Calculated results with some random noise added

approximate HSE gives the Lu-Sn pair (LuHf–SnHf) in monoclinic hafnium oxide in P2<sub>1</sub>/c, no. 14 a (-/3-) CTL above the VBM of 5.1 eV.